Surrogate-model predictions

According to ML-HSE06, the Fe-on-C substitution adjacent to Cl on the C sublattice in 4H-SiC has a pair binding energy at total charge +1 of 1.82 eV. According to ML-predicted HSE06, sodium at an indium site paired with an extra, interstitial hydrogen atom in bixbyite In2O3 has a binding energy (positive if they attract) (Fermi level at the conduction band's bottom) of 1.39 eV. At the ML-estimated HSE06 level, a chlorine interstitial next to interstitial chlorine in cuprite Cu2O shows a binding energy, neutral complex from neutral partners of 1.49 eV. According to ML-estimated HSE06, substitutional Hf on the Ga sublattice next to a C_i interstitial in zinc-blende GaAs has a fixed-charge binding energy (q = 0) of 0.79 eV. According to ML-estimated HSE06, Au at a site normally held by C paired with Sn occupying one C site at nearest-neighbour distance in cubic diamond (C) has a binding energy for Au_C(+1) + Sn_C(0) → Au_C–Sn_C(+1) of 3.17 eV. At the estimated HSE06 level, Fe substituting for Mg paired with Na in place of one Mg atom in MgO (Fm-3m) shows a Fermi-level-dependent binding energy at the valence band's top of 0.68 eV. At the ML-estimated HSE06 level, a complex of the Li_i defect and the N-on-Ge substitution at nearest-neighbour separation in germanium shows a fixed-charge binding energy for N_Ge(-1) + Li_i(+1) → N_Ge–Li_i(0) of 0.98 eV. According to surrogate HSE06, Zn on the Al site beside Sn at an Al site in alpha-Al2O3 (R-3c) has a binding energy in the neutral charge state of 5.56 eV. At the ML-estimated HSE06 level, a Ga atom occupying a Zr site paired with Si in place of one O atom in monoclinic ZrO2 (P21/c) shows a Fermi-level-dependent binding energy at the host's own trapped hole's level of 1.81 eV. According to estimated HSE06, the Be_Ga-Ni_i complex in monoclinic Ga2O3 has an equilibrium binding energy at the conduction band's bottom of 0.58 eV. At the ML-HSE06 level, a complex of one Si atom in place of a host La atom and a single Zn atom replacing Al at nearest-neighbour separation in rhombohedral LaAlO3 shows a binding energy for Si_La(+2) + Zn_Al(+1) → Si_La–Zn_Al(+3) of 0.42 eV. At the estimated HSE06 level, N on O's site next to interstitial Fe in monoclinic HfO2 shows a binding energy of the +7 complex of -1.89 eV. At the ML-HSE06 level, a complex of a single O vacancy and Sb occupying one Ga site at nearest-neighbour separation in InGaZnO4 (P2/m) (an ordered alloy) shows a reaction energy gain for Sb_Ga(+2) + v_O(0) → Sb_Ga–v_O(+2) of 1.18 eV. According to ML-predicted HSE06, Se on Si's site next to interstitial Mn in Si-I has a binding energy associated with Se_Si(+1) + Mn_i(+1) → Se_Si–Mn_i(+2) of 0.42 eV. At the estimated HSE06 level, the Fe_Ti-V_Sr pair in tetragonal SrTiO3 (I4/mcm) shows a pair binding energy (Fe_Ti(+1) + v_Sr(-2) → Fe_Ti–v_Sr(-1)) of 0.07 eV. According to estimated HSE06, C on O's site next to Nb on Ge's site in alpha-quartz GeO2 (P3121) has a binding energy (attraction positive) for C_O(+3) + Nb_Ge(+1) + h⁺ → C_O–Nb_Ge(+5) of -0.79 eV. According to ML-predicted HSE06, a complex of Ba substituting for Hf and an Y_Zr substitution in HfZrO4 (Pc) (an ordered alloy) has a binding energy of the neutral pair of 0.5 eV. At the ML-HSE06 level, lanthanum in place of one molybdenum atom paired with lutetium at a molybdenum site in bulk 2H-MoS2 shows an association energy for La_Mo(+1) + Lu_Mo(-1) → La_Mo–Lu_Mo(0) of 0.76 eV. At the ML-HSE06 level, a vacancy of N next to interstitial O in wurtzite GaN shows a binding energy (positive if they attract) (Fermi level at the conduction band's bottom) of 2.72 eV. According to ML-predicted HSE06, Na on Si's site next to interstitial H in beta-Si3N4 has a pair binding energy for a Fermi level at mid-gap of 3.24 eV. At the ML-HSE06 level, a nearest-neighbor pair of the Si vacancy and Sb substituting for Zr in zircon (ZrSiO4) shows a binding energy (positive if they attract) (Fermi level at mid-gap) of 1.83 eV. At the surrogate HSE06 level, the V_B-Ni_i pair in cubic BAs (F-43m) shows a complex binding energy for total charge +1 of 1.2 eV. At the ML-estimated HSE06 level, the nearest-neighbour pair of the Li interstitial and Mn on the Ca sublattice in fluorite CaF2 shows a reaction energy gain for Mn_Ca(-1) + Li_i(-1) → Mn_Ca–Li_i(-2) of 1.23 eV. According to surrogate HSE06, a complex of the O interstitial and I on the O sublattice at nearest-neighbour separation in hexagonal La2O3 (P-3m1) has an energy lowering upon pairing, I_O(+3) + O_i(0) → I_O–O_i(+3) of 0.99 eV. At the estimated HSE06 level, the nearest-neighbour pair of Y occupying one Zn site and Sb substituting for Zn in zinc-blende ZnTe shows a pair binding energy for a Fermi level at the valence band's top of -0.11 eV. At the estimated HSE06 level, a complex of a Mg atom occupying a Be site and a Na_Be substitution in wurtzite BeO shows a fixed-charge binding energy (q = -3) of -0.69 eV. According to ML-estimated HSE06, a single N interstitial immediately neighbouring one Ga atom in place of a host O atom in wurtzite ZnO has a binding energy with pair and constituents neutral of 2.38 eV.